Machine-learning estimates, not calculations

Formula	Theory	Remark	Work of separation [J m-2]
P42/mnm TaO2(100) on Cmc21 Ca3Ti2O7(110)	surrogate r2SCAN+rVV10	this method failed a lab check: work of separation	1.2
Y<sub>2</sub>BiO<sub>2</sub>(001) grown on Zr<sub>3</sub>Te(100)	surrogate r2SCAN+rVV10	-	2.4
Sn(110) grown on SrAl<sub>4</sub>O<sub>7</sub>(110)	surrogate r2SCAN+rVV10	this method failed a lab check: work of separation	1
TaP(001) grown on NbP(103)	surrogate r2SCAN+rVV10	-	4.9